interface of InGaAs (In fraction 0.625) with In0.875Al0.125As0.5625P0.4375, coherently strained to (110)-oriented InAs0.9375Sb0.0625 | ML-HSE06 + SOC (remark: this method failed a lab check) | valence band offset (In0.625Ga0.375As relative to In0.875Al0.125As0.5625P0.4375): 0.23 eV
Y2V5Cr3Ge10 (space group P31m) | ML-DFT (r2SCAN) | ΔHf: -0.38 eV/atom
AuSiP (space group Cc, no. 9) | ML-r2SCAN+rVV10 | shear modulus μ: 53 GPa
interface of SrHfO3 with BaSnO3, coherently strained to (001)-oriented NdScO3 | an ML model of a dielectric-dependent hybrid + SOC (remark: this method failed a lab check) | valence band offset (SrHfO3 relative to BaSnO3): 0.17 eV
RbYSe2 (space group R-3m) | ML-r2SCAN and r2SCAN+rVV10 | ε(0): 10.9
Ac2O2S (space group I4/mmm, no. 139) | ML-hybrid DFT (HSE06) | predicted E_gap: 4.03 eV
amorphous Sb34Se49Sn17 | ML-r2SCAN+rVV10 (remark: a learned potential made the glass) | energy of formation from the elements: -0.19 eV/atom
Be(0001)/LiTaO3(11−20) (lithium niobate type) | ML-r2SCAN+rVV10 with HSE06 band edges | Schottky barrier Φn: 1.09 eV
HfPt4P2 (space group P-421m, no. 113) | ML-DFT (r2SCAN) | average linear thermal expansion coefficient at 300 K: 8.9 10⁻⁶/K
ClO2 (space group P21/c, no. 14) | ML-r2SCAN and r2SCAN+rVV10 | ε(0): 6.01
PtPb4/Ge(100) metal-semiconductor junction | ML-r2SCAN with HSE06 band edges (remark: this method failed a lab check) | Schottky barrier Φn: 0.67 eV
crystalline V3NbC4 on amorphous HfO2 with 4.5 O/nm² between them | ML-DFT (r2SCAN) (remark: a learned potential made the glass) | unrelaxed W_sep: 3.02 J/m²
β-Al1.25In0.5Ga0.25O3/β-Al1.25Ga0.75O3 on β-AlIn0.25Ga0.75O3(001) | an ML model of a dielectric-dependent hybrid + SOC (remark: this method failed a lab check) | valence band offset (β-Al1.25In0.5Ga0.25O3 relative to β-Al1.25Ga0.75O3): 0.14 eV
tetragonal BaZrN2(001) on B1 NaI(100) | ML-r2SCAN+rVV10 with HSE06 band edges | valence band offset (BaZrN2 relative to NaI): 1.78 eV
Al2V18Ga12Si3Ir5 (space group R3m) | ML-DFT (r2SCAN) | average linear thermal expansion coefficient at 300 K: 8.5 10⁻⁶/K
Y2Cu2Pb (space group Cmmm), (001) surface | ML-DFT (r2SCAN) | work function Φ: 3.59 eV
interface between Ni3Mo and a-HfO2 | ML-DFT (r2SCAN) (remark: a learned potential made the glass) | unrelaxed W_sep: 2.02 J/m²
Ba3Cu3Ga2 (space group R-3m, no. 166) | ML-DFT (PBEsol) | electron-phonon resistivity at 300 K: 101 micro-ohm cm
BaNiSb2S (space group Imm2), (100) surface | ML-DFT (r2SCAN) | work function Φ: 4.00 eV
monolayer MoS2–a-Al0.9La0.1O0.91N0.39 interface | ML-r2SCAN with hybrid band edges (remark: a learned potential made the glass; this method failed a lab check) | conduction band offset (Al0.9La0.1O0.91N0.39 relative to MoS2): 2.33 eV
TiRhSi (space group Pnma) | ML-DFT (r2SCAN) (remark: without LO-TO splitting) | maximum zone-center phonon frequency (no LO-TO splitting): 430 1/cm
Ca2MgSe3 (space group P-3m1, no. 164) | ML-hybrid DFT (HSE06) | electronic dielectric constant: 5.28
PbMoO4 (space group P-1, no. 2) | ML-hybrid DFT (HSE06) | ε(0): 23.8
LiMgGa10O16 (space group C2221, no. 20) | ML-DFT (r2SCAN) | bulk modulus B: 182 GPa